According to an ML model of the study of adsorption in HSE06 (starting from r2SCAN+rVV10's structures), the (0001) facet of Ti₂InPt intermetallic (No. 194) has an adsorption energy of O by HSE06 of -2.75 eV.